compound	symmetry	system	method	remark	result
Rb2SiTe3	C2/m	-	ML-DFT-HSE06	-	estimated band-gap energy 1.9 eV
HfSnO4	I41/a	hafnium-site scandium, in the growth that favours it most	ML-r2SCAN with HSE06 band edges	further charges may be stable	midgap formation energy 0.5 eV
Li2Lu2S3	Cmcm	-	ML-DFT-r2SCAN	-	bulk modulus K 72 GPa
LiCeThFeO6	C2/c	-	ML-r2SCAN+U	-	hole effective mass m_p* 3.0 m_0
La2Hf2O7(110) on top of TiTe2(0001)	-	-	ML-r2SCAN+rVV10	this method failed a lab check	work of separation 0.3 J/m^2
SiP4H8	P21/c	-	ML-DFT-HSE06	-	estimated band-gap energy 4.2 eV
In0.375Al0.625P/InAs heterojunction, pseudomorphic on GaAs(001)	-	-	ML-HSE06 + SOC	this method failed a lab check	conduction band offset E_c(second layer) − E_c(first layer) -0.7 eV
Ce4N2C2S	C2/m	-	ML-DFT-r2SCAN	-	heat of formation -1.3 eV atom⁻¹
Hf6Nb10Sn3P11	P63/mmc	-	ML-DFT-r2SCAN	-	modulus of elasticity in shear 83 GPa
Sn2O3 (tin sesquioxide)	Pnma	-	ML-DFT-r2SCAN	-	hole effective mass m_p* 1.2 m_0
Ti2Au2BN	P-3m1	(0001) surface	ML-DFT-r2SCAN	-	work function φ 4.5 eV
Ta41Zn2Ga8Fe6Si23	Pmm2	-	ML-DFT-PBEsol	-	ρ(300 K) 96 uOhm cm
a-SiO2/(Li,Ba)O_x/a-HfO2 (Li:Ba = 75:25 in the interlayer)	-	-	ML-DFT-r2SCAN	a learned potential made the glass; this method failed a lab check; the HfO2 is largely crystalline	V_t shift -1.07 V
LaYGeCl2	P3m1	-	ML-r2SCAN+rVV10	without LO-TO splitting	maximum zone-center phonon frequency (no LO-TO splitting) 226 cm-1
SrBi2ZrO6	R3	-	ML-DFT-r2SCAN	-	electron band mass 1.2 m_0
a-Hf19.1Mg12.7Si10.6O28.8N28.8	-	-	ML-r2SCAN with HSE06's shift	a learned potential made the glass; this method failed a lab check	estimated Tauc gap 3.8 eV
Ba8AgZn2	C2/m	-	ML-DFT-r2SCAN	-	Drude plasma frequency 1.5 eV
CaAl2Sn3Se3S4	C2/c	-	ML-r2SCAN+rVV10	-	electron band mass 0.5 m_0
Sc3Ni2SnPd6	P-6m2	-	ML-DFT-r2SCAN	-	estimated band-gap energy 0.0 eV
Hg4BeSe5	I-4	beryllium-site lithium	ML-r2SCAN+rVV10 with HSE06 band edges	further charges may be stable	trap level E_t − E_v (1-/0) 0.0 eV
amorphous silicon phosphorus sodium oxide (Si0.53P0.26Na0.21O1.815)	-	-	ML-r2SCAN+rVV10	a learned potential made the glass	formation energy E_f -2.7 eV atom⁻¹
Sr6MoO8	Fm-3m	-	ML-r2SCAN0	-	total (electronic + ionic) dielectric constant 13
PdMg	P213	-	ML-DFT-r2SCAN	without LO-TO splitting	maximum zone-center phonon frequency (no LO-TO splitting) 288 cm-1
Y3InO6	R-3	potassium interstitial defect	an ML model of the study of a defect (r2SCAN, against HSE06's band edges)	further charges may be stable	defect formation energy at mid-gap under the most favorable growth conditions 3.5 eV